Machine-learning estimates, not calculations

## orthorhombic V₂C(110)/orthorhombic Li₂PdO₂(011) stack
ML-r2SCAN+rVV10 results
remark: this method failed a lab check: work of separation
work of separation per unit area: 2.48 J/m2

## film of Y(0001) on diamond-type C(001)
ML-r2SCAN+rVV10 results
remark: this method failed its lab check
interface separation energy: 4.32 J/m2

## trigonal Sb₂Te(0001)/cubic SnTe(111) stack
ML-r2SCAN+rVV10 results
remark: this method failed a lab check: work of separation
work of separation per unit area: 0.5 J/m2

## tetragonal PrOCl(001)/cubic SrTiO₃(110) stack
ML-r2SCAN+rVV10 results
work of separation per unit area: 0.72 J/m2

## orthorhombic MoP₂(010)/orthorhombic Ru₄Si₃(001) stack
ML-r2SCAN+rVV10 results
work of separation per unit area: 2.81 J/m2

## orthorhombic RuAs₂(010)/rhombohedral KErTe₂(101̄4) stack
ML-r2SCAN+rVV10 results
work of separation per unit area: 0.58 J/m2

## V(110) on Ta3N5(011) (pseudobrookite structure)
ML-r2SCAN+rVV10 results
remark: this method failed its lab check
interface separation energy: 3.61 J/m2

## P63/mmc Ta2GaC(0001) on Fm-3m SrSe(100)
ML-r2SCAN+rVV10 results
remark: this method failed a lab check: work of separation
work of separation per unit area: 1.2 J/m2

## orthorhombic Cu₃Al(100)/trigonal SrSb₂O₆(101̄1) stack
ML-r2SCAN+rVV10 results
remark: this method failed a lab check: work of separation
work of separation per unit area: 1.8 J/m2

## hexagonal CoSn(0001)/tetragonal BaTe₃(100) stack
ML-r2SCAN+rVV10 results
remark: this method failed a lab check: work of separation
work of separation per unit area: 1.71 J/m2

## rhombohedral NiS(022̄1)/cubic ScPt(110) stack
ML-r2SCAN+rVV10 results
work of separation per unit area: 2.47 J/m2

## Fm-3m ThGe(100) on Pbcn Mo2C(101)
ML-r2SCAN+rVV10 results
work of separation per unit area: 2.87 J/m2

## tetragonal Hf₃Te₂(001)/hexagonal Nb₂AlC(0001) stack
ML-r2SCAN+rVV10 results
work of separation per unit area: 2.11 J/m2

## tetragonal AgInS₂(101)/trigonal CaZn₂P₂(0001) stack
ML-r2SCAN+rVV10 results
work of separation per unit area: 0.68 J/m2

## cubic Cu(100)/cubic Ta(110) stack
ML-r2SCAN+rVV10 results
work of separation per unit area: 4 J/m2

## cubic Li(110)/cubic SrPd₂(111) stack
ML-r2SCAN+rVV10 results
work of separation per unit area: 1.73 J/m2

## rhombohedral PtCoO₂(0001)/orthorhombic CrB₄(001) stack
ML-r2SCAN+rVV10 results
work of separation per unit area: 6.06 J/m2

## cubic Ba₃SnO(110)/tetragonal Hf₅Te₄(100) stack
ML-r2SCAN+rVV10 results
work of separation per unit area: 0.57 J/m2

## Pm-3m Sc3InN(110) on Pm-3n Mo3Ga(110)
ML-r2SCAN+rVV10 results
work of separation per unit area: 3.6 J/m2

## cubic LaZn(111)/cubic Li₂AgSb(110) stack
ML-r2SCAN+rVV10 results
remark: this method failed a lab check: work of separation
work of separation per unit area: 1.43 J/m2

## P63/mmc Ta2AlC(0001) on I4/mcm V5Si3(101)
ML-r2SCAN+rVV10 results
work of separation per unit area: 4.93 J/m2

## P63/mmc Zr2InN(10-10) on Pnma SrIn2O4(101)
ML-r2SCAN+rVV10 results
remark: this method failed a lab check: work of separation
work of separation per unit area: 2.42 J/m2

## Tl(0001) on B-ended NbB2(0001) (aluminium diboride structure)
ML-r2SCAN+rVV10 results
remark: this method has passed no lab check, and failed one on pairs that react
interface separation energy: 1.52 J/m2

## tetragonal CaO₂(001)/cubic CaS(100) stack
ML-r2SCAN+rVV10 results
work of separation per unit area: 0.5 J/m2